Estimated by a model fitted to DFT

## tungsten diboride (10-12) [P6_3/mmc] on top of YPt3(100) [Pm-3m]
ML-predicted r2SCAN+rVV10 results
W_sep: 4.61 J/m2

## titanium digermanide (001) [Fddd] on top of Ge2ON2(100) [Cmc2_1]
ML-predicted r2SCAN+rVV10 results
remark: this method failed a lab check: work of separation
W_sep: 2.75 J/m2

## tungsten carbide (10-11) [P-6m2] on top of calcium iodide (0001) [P-3m1]
ML-predicted r2SCAN+rVV10 results
remark: this method failed a lab check: work of separation
W_sep: 0.43 J/m2

## TbMg(110) [Pm-3m] on top of phosphorus(010) [Cmce]
ML-predicted r2SCAN+rVV10 results
remark: this method failed a lab check: work of separation
W_sep: 1.99 J/m2

## nickel monoaluminide (110)/strontium molybdate (112) interface
ML-predicted r2SCAN+rVV10 results
remark: this method failed a lab check: a work of adhesion's change between two substrates
W_sep: 0.76 J/m2

## CdZnTe2(112) [P-4m2] [zincblende (110)] on top of magnesium iodide (0001) [P-3m1]
ML-predicted r2SCAN+rVV10 results
W_sep: 0.15 J/m2

## Pnma Ni3B(010) on Pm-3m VRh3(100)
ML-predicted r2SCAN+rVV10 results
W_sep: 5.44 J/m2

## InSbS3(001) [Pnma] on top of germanium dioxide (10-11) [P3_121]
ML-predicted r2SCAN+rVV10 results
W_sep: 0.41 J/m2

## nickel antimonide (10-11) [P6_3/mmc] on top of cesium chloride (110) [Pm-3m]
ML-predicted r2SCAN+rVV10 results
remark: this method failed a lab check: work of separation
W_sep: 0.59 J/m2

## titanium(0001) [P6_3/mmc] on top of platinum diphosphide (100) [Pa-3]
ML-predicted r2SCAN+rVV10 results
remark: this method failed a lab check: work of separation
W_sep: 4.48 J/m2

## Pnnm FeP2(001) on F-43m BeS(110)
ML-predicted r2SCAN+rVV10 results
W_sep: 1.08 J/m2

## scandium(0001)/zirconium nitride (001) interface
ML-predicted r2SCAN+rVV10 results
remark: this method has passed no lab check, and failed one on pairs that react
W_sep: 2.67 J/m2

## P212121 ZnO2H2(001) on Pnma GdGaO3(110)
ML-predicted r2SCAN+rVV10 results
W_sep: 1.99 J/m2

## tantalum nitride (11-20) [P-6m2] on top of alumina(01-12) [R-3c]
ML-predicted r2SCAN+rVV10 results
remark: this method failed a lab check: work of separation
W_sep: 1.8 J/m2

## iron(100) [Im-3m] on top of Sm2O2Se(01-11) [P-3m1]
ML-predicted r2SCAN+rVV10 results
remark: this method failed a lab check: work of separation
W_sep: 1.74 J/m2

## PrPt2(100) [Fd-3m] on top of chrome carbide (100) [Pnma]
ML-predicted r2SCAN+rVV10 results
W_sep: 3.89 J/m2

## P6/mmm TiB2(0001) on C2/m In2Ge2O7(111)
ML-predicted r2SCAN+rVV10 results
remark: this method failed a lab check: work of separation
W_sep: 4.36 J/m2

## niobium-germanium(100) [Pm-3n] on top of HZO(001) [P-1] [baddeleyite (001)]
ML-predicted r2SCAN+rVV10 results
remark: this method failed a lab check: work of separation
W_sep: 2.73 J/m2

## NiMnSb(111) [F-43m] on top of copper dialuminide (110) [I4/mcm]
ML-predicted r2SCAN+rVV10 results
W_sep: 2.67 J/m2

## Fm-3m Rh2P(111) on P4/nmm PaAs2(001)
ML-predicted r2SCAN+rVV10 results
W_sep: 2.15 J/m2

## tantalum carbide (100) [Fm-3m] on top of YbIn(111) [Pm-3m]
ML-predicted r2SCAN+rVV10 results
W_sep: 1.81 J/m2

## hafnium(0001)/La-terminated lanthanum oxyorthosilicate (010) interface
ML-predicted r2SCAN+rVV10 results
remark: this method failed a lab check: a work of adhesion's change between two substrates
W_sep: 1.86 J/m2

## titanium monosilicide (110) [Pnma] on top of hafnium silicate (110) [I4_1/amd]
ML-predicted r2SCAN+rVV10 results
remark: this method failed a lab check: work of separation
W_sep: 0.87 J/m2

## AlTi4N3(0001) [P6_3/mmc] on top of rubidium hexachloroplatinate (100) [Fm-3m]
ML-predicted r2SCAN+rVV10 results
remark: this method failed a lab check: work of separation
W_sep: 0.9 J/m2

## Ba2PCl(0001) [R-3m] on top of zirconia(110) [P2_1/c]
ML-predicted r2SCAN+rVV10 results
W_sep: 0.42 J/m2

## HfMo2(110) [Fd-3m] on top of lithium(100) [Im-3m]
ML-predicted r2SCAN+rVV10 results
W_sep: 2.12 J/m2

## aluminum(110) [Fm-3m] on top of niobium-tin(110) [Pm-3n]
ML-predicted r2SCAN+rVV10 results
W_sep: 4.39 J/m2

## PtSb(10-10) [P6_3/mmc] on top of strontium zirconate (100) [Pm-3m]
ML-predicted r2SCAN+rVV10 results
remark: this method failed a lab check: work of separation
W_sep: 0.91 J/m2

## titanium(0001) [P6_3/mmc] on top of Sb2Te(0001) [P-3m1]
ML-predicted r2SCAN+rVV10 results
W_sep: 2.3 J/m2

## I-42m Ag2ZnSnS4(103) on R-3 MgTiO3(01-12)
ML-predicted r2SCAN+rVV10 results
W_sep: 0.83 J/m2

## terbium monotelluride (100) [Fm-3m] on top of PrCd(100) [Pm-3m]
ML-predicted r2SCAN+rVV10 results
W_sep: 1.43 J/m2

## barium disilicate (100) [Pnma] on top of barium fluoride (111) [Fm-3m]
ML-predicted r2SCAN+rVV10 results
W_sep: 0.35 J/m2